Output of a DFT surrogate (not calculations)

We ran ML-r²SCAN on the (221) surface plane of Y4Zn4Co3Cu (space group Pm-3m, No. 221) and found that its WF is 3.32 eV.
We ran ML-r²SCAN on the (041) surface plane of Rh5Au3 (space group Pbam, No. 55) and found that its WF is 5.15 eV.
When the (210) surface plane of WHf2Ru (space group Fm-3m, No. 225) is calculated with ML-r²SCAN, the WF is 3.88 eV.
We ran ML-r²SCAN on the (001) surface of Nb2CuSb (space group I4/mmm) and found that its WF is 4.46 eV.